Approximate values from a learned model for known or invented materials (not first-principles results)

ZrVSbO<sub>6</sub> [C2/c]
functional: ML-r2SCAN+U
remark: without LO-TO splitting
ω<sub>max</sub>(Γ): 750 cm-1